At the ML-r²SCAN+U level, a V_{Ni}^0 center in Ni2IrO4 (Pnma, orthorhombic) (Ni-rich growth conditions) shows an energy of formation of 2.1 eV. At the ML-r2SCAN level, a neutral Co vacancy in Co3NiC (Pm-3m) (Co-rich) shows an energy of formation of 0.9 eV. At the ML-r2SCAN level, a V_{Ga}^0 center in InGaSi2As4 (P-1, triclinic) (Ga-rich growth conditions) shows an energy of formation of 2.6 eV. At the ML-r2SCAN level, a neutral Ag vacancy in LiAg4F7 (P3) (Ag-rich) shows an energy of formation of 1.3 eV. At the ML-r2SCAN level, a neutral Y vacancy in Sr2YRuO6 (Fm-3m) (Y-rich) shows an energy of formation of 11.0 eV. According to ML-r2SCAN, a V_{O}^0 center in Cs2Mo3O10 (C2/c, monoclinic) (O-rich growth conditions) has an energy of formation of 3.6 eV. According to ML-r2SCAN, a V_{Ta}^0 center in tantalum monoboride (TaB) (Pmmm, orthorhombic) (Ta-rich growth conditions) has an energy of formation of 4.3 eV. At the ML-r2SCAN level, a V_{N}^0 center in InGa3N4 (P3m1, trigonal) (N-rich growth conditions) shows an energy of formation of 1.2 eV. At the ML-r2SCAN level, a V_{Ag}^0 center in Rb2Ag2ThTe4 (C2/m, monoclinic) (Ag-rich growth conditions) shows an energy of formation of 0.7 eV. At the ML-r2SCAN level, a V_{Co}^0 center in Gd2Co2Hg (Cmmm, orthorhombic) (Co-rich growth conditions) shows an energy of formation of 0.7 eV. According to ML-r2SCAN, a neutral Ag vacancy in Al5AgHg2 (I4/mmm) (Ag-rich) has an energy of formation of 0.6 eV. At the ML-r2SCAN level, a V_{Ta}^0 center in gallium orthotantalate (GaTaO4) (P2/c, monoclinic) (Ta-rich growth conditions) shows an energy of formation of 15.8 eV. At the ML-r²SCAN+rVV10 level, a V_{Li}^0 center in NaLiSc2Te4 (P-3m1, trigonal) (Li-rich growth conditions) shows an energy of formation of 2.0 eV. According to ML-r2SCAN, a V_{Rh}^0 center in In3AlRh4 (I-42m, tetragonal) (Rh-rich growth conditions) has an energy of formation of 1.0 eV. At the ML-r²SCAN+U level, a neutral O vacancy in NiTi2O5 (Cmcm) (O-rich) shows an energy of formation of 5.1 eV. According to ML-r2SCAN, a V_{C}^0 center in triiron carbide (Fe3C) (R-3c, rhombohedral) (C-rich growth conditions) has an energy of formation of 0.1 eV. According to ML-r²SCAN+rVV10, a V_{S}^0 center in Cu2CdSnSe2S2 (Fmm2, orthorhombic) (S-rich growth conditions) has an energy of formation of 1.8 eV. At the ML-r²SCAN+rVV10 level, a V_{O}^0 center in strontium monoxide (SrO) (P3221, trigonal) (O-rich growth conditions) shows an energy of formation of 6.5 eV. According to ML-r2SCAN, a V_{Cu}^0 center in CuIr (P-421m, tetragonal) (Cu-rich growth conditions) has an energy of formation of 1.2 eV. At the ML-r2SCAN level, a Vac_{P}^0 center in NbVP (Pnma, orthorhombic) (P-rich growth conditions) shows an energy of formation of 4.0 eV. According to ML-r2SCAN, a V_{K}^0 center in K6CaSi2O8 (P-1, triclinic) (K-rich growth conditions) has an energy of formation of 3.5 eV. At the ML-r2SCAN level, a V_{Se}^0 center in K2ZnTeSe4 (Pmn21, orthorhombic) (Se-rich growth conditions) shows an energy of formation of 0.9 eV. According to ML-r2SCAN, a V_{O}^0 center in nickel tantalate (NiTa2O6) (P-31m, trigonal) (O-rich growth conditions) has an energy of formation of 6.0 eV. At the ML-r2SCAN level, a neutral As vacancy in Mg2SnSiAs4 (I-4) (As-rich) shows an energy of formation of 2.6 eV. At the ML-r²SCAN+rVV10 level, a V_{K}^0 center in KNbS4 (C2/c, monoclinic) (K-rich growth conditions) shows an energy of formation of 3.9 eV. According to ML-r2SCAN, a V_{B}^0 center in RaZn3(BO3)2F2 (P-3, trigonal) (B-rich growth conditions) has an energy of formation of 9.8 eV. At the ML-r²SCAN+rVV10 level, a V_{Ni}^0 center in Lu2Ni2Al (Immm, orthorhombic) (Ni-rich growth conditions) shows an energy of formation of 1.6 eV. At the ML-r2SCAN level, a V_{Bi}^0 center in anti-ThCr2Si2-type Gd2BiO2 (Bi-rich growth conditions) shows an energy of formation of 1.2 eV. According to ML-r2SCAN, a V_{N}^0 center in LaSc2N3 (C2/m, monoclinic) (N-rich growth conditions) has an energy of formation of 2.3 eV. At the ML-r²SCAN+U level, a V_{Ni}^0 center in Y2Ni2O5 (C2/c, monoclinic) (Ni-rich growth conditions) shows an energy of formation of 2.8 eV. At the ML-r2SCAN level, a V_{In}^0 center in Ba4In2O (I41/amd, tetragonal) (In-rich growth conditions) shows an energy of formation of 1.8 eV. At the ML-LDA level, a neutral Pd vacancy in Pd3Sn (Pm-3m) (Pd-rich) shows an energy of formation of 1.3 eV.